Estimated by a model fitted to DFT

{"compound": "cubic YZn(111) on cubic Cu3Au(100)", "method": "estimated r2SCAN+rVV10", "work of separation [J/m²]": 3.3}